Estimated by a model fitted to DFT

a film of La4Ti3O12 (01-12) on MgB9N (0001) was studied in estimated r²SCAN+rVV10, where its work of separation equals 1.9 J/m².
a film of ZrC (100) on VNi3 (001) was studied in estimated r²SCAN+rVV10, where its work of separation equals 4.5 J/m².
Within estimated r²SCAN+rVV10, a film of Gd2BiO2 (103) on RbF (100) (remark: this method failed a lab check: work of separation) is found to have a work of separation of 0.6 J/m².
I4/mmm Ba3In2O6(001) on F-43m AlSb(100) was studied in estimated r²SCAN+rVV10, where its work of separation equals 1.6 J/m².
Within estimated r²SCAN+rVV10, a film of ZrB2 (0001) on LaSe (100) is found to have a work of separation of 2.7 J/m².
Within estimated r²SCAN+rVV10, a film of HoHg (100) on Sb2Te (0001) is found to have a work of separation of 2.3 J/m².
Within estimated r²SCAN+rVV10, a film of ZrRh3 (110) on TaMoN (001) is found to have a work of separation of 2.8 J/m².
the interface between La (111) and ZnGa2O4 (001) was studied in estimated r²SCAN+rVV10 (remark: this method failed a lab check: a work of adhesion's change between two substrates), where its work of separation equals 2 J/m².
a film of Ti3AlN (110) on Pd (100) was studied in estimated r²SCAN+rVV10, where its work of separation equals 5.5 J/m².
a film of Bi2Ru2O7 (111) on V3Sb (111) was studied in estimated r²SCAN+rVV10, where its work of separation equals 4.5 J/m².
Within estimated r²SCAN+rVV10, a film of ErAs (100) on NbSi2 (0001) is found to have a work of separation of 1.9 J/m².
Within estimated r²SCAN+rVV10, Fm-3m K2Se(111) on Ibam SiS2(100) is found to have a work of separation of 0.2 J/m².